Learned estimates of DFT results for real and hypothetical materials (not first-principles results)

formula & theory & remark & material density [g/cm3] \\
\hline
amorphous (ZnO)₀.₆₄₇(Ga₂O₃)₀.₁₇₆(WO₃)₀.₁₇₆ & ML-r2SCAN+rVV10 & a learned potential made the glass & 5.74 \\
amorphous Si83P11B6 oxide & ML-r2SCAN+rVV10 & a learned potential made the glass & 2.23 \\
amorphous Si₀.₈₃La₀.₁₇O₀.₃₉₄N₁.₀₁₄ & ML-r2SCAN+rVV10 & a learned potential made the glass & 3.72 \\
amorphous W50Ge22Te28 & ML-r2SCAN+rVV10 & a learned potential made the glass & 11.09 \\
amorphous (ZnO)₀.₅₆₁(B₂O₃)₀.₂₅₉(Ga₂O₃)₀.₁₈ & ML-r2SCAN+rVV10 & a learned potential made the glass & 4.23 \\
amorphous Zr₆₀Si₁₁B₂₉ & ML-r²SCAN & a learned potential made the glass & 5.90 \\
amorphous (SiO₂)₀.₅₅(GeO₂)₀.₂₈₁(B₂O₃)₀.₁₁₁(Al₂O₃)₀.₀₅₈ & ML-r2SCAN+rVV10 & a learned potential made the glass & 2.57 \\
amorphous 38Nb$_2$O$_5$–28Al$_2$O$_3$–27Y$_2$O$_3$–7La$_2$O$_3$ (mol%) & ML-r2SCAN+rVV10 & a learned potential made the glass & 4.74 \\
amorphous Mg47Si38Y15 oxide & ML-r2SCAN+rVV10 & a learned potential made the glass & 3.27 \\
amorphous Al64Cr36 oxide & ML-r2SCAN+rVV10 & a learned potential made the glass & 3.81 \\
amorphous La95Nb5 oxynitride with 71% N & ML-r2SCAN+rVV10 & a learned potential made the glass & 6.09 \\
amorphous Ga₇Ge₈As₈₅ & ML-r2SCAN+rVV10 & a learned potential made the glass & 4.86 \\
amorphous (SiO₂)₀.₆₂₃(B₂O₃)₀.₁₈₅(Al₂O₃)₀.₁₃₉(TiO₂)₀.₀₅₃ & ML-r2SCAN+rVV10 & a learned potential made the glass & 2.27 \\
amorphous Ge88As12 oxide & ML-r2SCAN+rVV10 & a learned potential made the glass & 3.65 \\
amorphous In58Mg17Lu14Ge11 oxide & ML-r2SCAN+rVV10 & a learned potential made the glass & 6.55 \\
amorphous Mo49Zr35P16 & ML-r²SCAN & a learned potential made the glass & 7.79 \\
amorphous In₁₆Ge₂₀Sb₃₁S₃₃ & ML-r2SCAN+rVV10 & a learned potential made the glass & 5.07 \\
amorphous (MgO)₀.₇₀₁(K₂O)₀.₂₉₉ & ML-r2SCAN+rVV10 & a learned potential made the glass & 2.78 \\
amorphous Cu82B18 oxide & ML-r2SCAN+rVV10 & a learned potential made the glass & 5.01 \\
amorphous Si₀.₄₂B₀.₃₃Al₀.₂₅O₀.₇₈₅N₀.₆₁₇ & ML-r2SCAN+rVV10 & a learned potential made the glass & 2.58 \\
amorphous (HfO₂)₀.₄₈₄(La₂O₃)₀.₁₇₈(SrO)₀.₂₄₂(Al₂O₃)₀.₀₉₆ & ML-r2SCAN+rVV10 & a learned potential made the glass & 6.65 \\
amorphous La₅₄Mg₂₀Nb₉B₁₇ & ML-r²SCAN & a learned potential made the glass & 5.41 \\
amorphous (TiO₂)₀.₈₆₂(Nb₂O₅)₀.₀₆₆(Ga₂O₃)₀.₀₃₉(ZrO₂)₀.₀₃₃ & ML-r2SCAN+rVV10 & a learned potential made the glass & 4.16 \\
amorphous Y53Se35W12 oxide & ML-r2SCAN+rVV10 & a learned potential made the glass & 5.18 \\
amorphous Si₀.₇₄Ca₀.₂₆O₁.₂₂₃N₀.₃₄₅ & ML-r2SCAN+rVV10 & a learned potential made the glass & 2.69 \\
amorphous (Sc₂O₃)₀.₄₈₁(TiO₂)₀.₅₁₉ & ML-r2SCAN+rVV10 & a learned potential made the glass & 3.90 \\
amorphous Sb₁₆Te₄₅Se₃₉ & ML-r2SCAN+rVV10 & a learned potential made the glass & 5.40 \\
amorphous (SiO₂)₀.₆₉(CaO)₀.₃₁ & ML-r2SCAN+rVV10 & a learned potential made the glass & 2.59 \\
amorphous Co₄₈Al₄₂Hf₁₀ & ML-r²SCAN & a learned potential made the glass & 7.23 \\
amorphous Si83Y17 oxynitride with 28% N & ML-r2SCAN+rVV10 & a learned potential made the glass & 3.07 \\
amorphous Ge₃₃Si₂₀Te₄₇ & ML-r2SCAN+rVV10 & a learned potential made the glass & 4.88 \\
amorphous (SiO₂)₀.₇₃₄(La₂O₃)₀.₁₇₇(B₂O₃)₀.₀₈₉ & ML-r2SCAN+rVV10 & a learned potential made the glass & 3.62 \\